Estimates, from a fitted model

# ML-estimated average atomic volume [Å³]; ML-estimated maximum zone-centre phonon frequency [cm⁻¹]; ML-estimated shear modulus [GPa]; ML-estimated melting point [K]; ML-estimated bulk modulus K [gigapascals]
Sr$_3$MgGe$_2$O$_8$: 13.57 820 58 1901 104
CaMg$_2$V$_2$O$_8$: 11.89 930 52 1526 95
InAg$_3$P$_2$: 18.97 290 26 959 80
RbHgSb0.13Bi0.87Se3: 30.9 220 11 868 22.0
CaH$_4$PBrO$_5$: 11.82 3100 19 773 39.0
H$_4$C$_{0.07}$Cr$_{0.93}$O: 8.73 2700 17 539 22.3
K4Na4Se3O10: 15.97 760 19 941 34.3
RbNa$_2$YO$_3$: 16.51 540 30 1403 61
RbZnCO$_3$F: 13.95 1500 26 1061 58
Pb$_{11}$Fe$_6$Si$_6$: 20.7 330 27 817 61
Zn$_5$Co$_2$: 13.26 270 52 1056 121
Sr$_2$BaRuO$_6$: 14.96 750 36 1841 106
SrZnCO$_3$F$_2$ (P6$_3$/m): 11.71 1500 34 1153 70
P$_3$N$_3$AuCl$_6$F$_3$: 22.4 1400 4.9 351 9.2
BiPH$_3$IO$_7$ (P$\bar{1}$): 12.75 2400 19 749 37.8
NdZnW$_2$O$_8$: 12.71 900 47 1556 128
Na3RuO4: 11.92 660 37 1215 66
C$_4$CsFH$_4$N$_2$O$_3$ (P$\bar{1}$): 12.55 3000 6.6 526 11.9
La$_3$Nb$_3$Mg$_2$O$_{14}$: 12.85 860 66 1961 127
PSb$_2$Ba$_2$O$_9$: 14.87 1000 39 1653 76
BaEu$_6$Fe$_6$Si$_3$O$_{24}$F$_2$: 12.50 940 55 1729 137
L12 GdAl$_3$: 19.72 310 50 1698 72
SnB$_5$H$_{11}$N$_3$: 10.27 2900 9 490 14.9
Ca0.3Sr0.7Mn4Cu3O12: 9.59 670 110 1614 203
BaAl$_4$In$_2$Cu$_2$Se$_{12}$: 25.4 410 20 1314 39.8
ScBiSO2: 16.65 550 40 1535 94
Sr$_2$MnMg$_2$As$_2$O$_2$: 18.33 470 45 1658 64
Tl3HgN5O11: 15.25 1400 9 509 24.2
Cu$_5$F$_6$: 12.82 410 17 903 69
H$_6$C$_2$TeO$_2$: 11.44 3300 6.2 435 11.8
ScPH$_5$NO$_5$: 9.25 3200 22 838 46.3
Pd$_3$Li$_3$V$_2$F$_{12}$ (Ia$\bar{3}$d): 12.01 640 25 1004 65